These calculated values have been blurred a little, so none is exact

| Formula | System | Method | Remark | Result |
|---|---|---|---|---|
| baddeleyite-type HfO2 | Sn–Sr complex (Sn_Hf–Sr_Hf) | approximate HSE06 hybrid DFT | some electrons of Sn_Hf–Sr_Hf(-4) may be the host's own | binding energy (positive if they attract) (Sn_Hf(-2) + Sr_Hf(-2) → Sn_Hf–Sr_Hf(-4)) -0.86 eV |
| alpha-Al2O3 | La–Y complex (La_Al–Y_Al) | approximate HSE06 hybrid DFT | - | transition level below conduction band (+1/0) 7.21 eV |